- glassy Si0.54Zr0.31Zn0.15O1.85: ML-r2SCAN+rVV10 (remark: a learned potential made the glass) formation energy -3.02 eV atom⁻¹
- Y5Se4 in #87: ML-r2SCAN+rVV10 predicted energy gap 0.00 eV
- LaCuO2 in #166, Cu diffusing interstitially, ion charge: 1, path: the easiest: ML-r2SCAN on a learned potential's paths diffusion barrier 0.53 eV
- Bi solute in W at 650 K: ML-r2SCAN grain boundary segregation free energy -2.33 eV
- Ti13Cu8Al9 (10-11) surface in #160: ML-RPBE DFT-RPBE adsorption energy E_ads of H -0.91 eV
- HfZr3Pd in Pm-3n, (100) surface: an ML model of the study of adsorption in HSE06 (starting from r2SCAN's structures) energy of hydrogen adsorption with the Heyd–Scuseria–Ernzerhof (HSE06) functional -1.11 eV
- interface of In0.1875Ga0.8125As0.5625P0.4375 with Al0.125Ga0.875As0.5625P0.4375 (substrate: In0.05Ga0.95As(001)): ML-HSE06 + SOC (remark: this method failed a lab check) E_v(In0.1875Ga0.8125As0.5625P0.4375) - E_v(Al0.125Ga0.875As0.5625P0.4375) 0.02 eV
- amorphous N85Zr15 oxide: ML-r2SCAN+rVV10 (remark: a learned potential made the glass) density ρ 3.57 g/cc
- Ca5Ag2Zn (001) surface in #140: ML-r2SCAN ΔE_N* (r2SCAN) -1.29 eV
- C12H10Cl2P2S2 in #9: ML-r2SCAN+rVV10 electron effective mass 3.9 m_0
- Hf2Te13 (010) surface in #12: ML-r2SCAN+D4 surface formation energy 0.17 J/m²
- Mg6IrV11O36 in #8: ML-HSE06 predicted energy gap 1.87 eV
- FrLiMgSe2 in I-4m2, Fr vacancy: ML-HSE06 (remark: further charges may be stable) (0/-) thermodynamic transition level above the valence band edge 0.47 eV
- FrTlWF6 in #139: ML-HSE06 predicted energy gap 2.19 eV
- ML BiOBr contacted by Ti2CCl2: ML-r2SCAN+rVV10 work of adhesion W_adh for rigid separation 0.23 J/m²
- glassy Si0.63Al0.37O1.815: ML-r2SCAN (remark: a learned potential made the glass) predicted energy gap including band tails 4.72 eV
- Li5Ca2H9 in #225: ML-r2SCAN formation enthalpy -0.48 eV atom⁻¹
- Ru2Co in #12: ML-r2SCAN plasma energy ħω_p 4.51 eV
- MgF2 in #225: ML-r2SCAN+rVV10 m_h 3.16 m_0
- glassy Al44Sb19Se37: ML-r2SCAN with HSE06's shift (remark: a learned potential made the glass; this method failed a lab check) predicted Tauc bandgap E_g 1.51 eV
- amorphous Sn61In22Zr14Zn3 oxide: ML-r2SCAN with HSE06's shift (remark: a learned potential made the glass; this method failed a lab check) predicted Tauc bandgap E_g 2.68 eV
- glassy Si0.7Ta0.24La0.06OxNy (N/(N+O) = 0.2): an ML model of a learned potential density ρ 3.96 g/cc
- RbPTeO6 (011) surface in #74: ML-r2SCAN ionization potential 4.85 eV
- Tl2MnSnTe4 in #121, V_Te^0 center, under tellurium-rich conditions: ML-r2SCAN+rVV10 ΔE_f 1.47 eV
- Eu on Ge(111): ML-r2SCAN interface energy E_int -2.12 J/m²
- glassy Hf0.69Sr0.18Si0.13O1.82: ML-r2SCAN+rVV10 (remark: a learned potential made the glass) density ρ 7.55 g/cc
- HfMo2O8 in #15, P_i center, at the defect's most favorable μ limit: ML-r2SCAN with HSE06 band edges (remark: further charges may be stable) defect formation enthalpy with the Fermi energy at midgap 0.85 eV
- Pt2Bi3 (0001) surface in #167: ML-r2SCAN work function Φ 4.08 eV
- Rh2AgZn3 in #123, migration of the Ag vacancy, path: the easiest: ML-r2SCAN on a learned potential's paths diffusion barrier 0.90 eV
- ZrTe3O8 in P-42c: ML-r2SCAN0 ε_inf 4.01
- ordered Cs0.5Rb0.5SeH in #6: ML-r2SCAN+rVV10 predicted energy gap 3.10 eV
- Gd2Ni2Zn (111) surface in #65: ML-r2SCAN surface formation energy 1.19 J/m²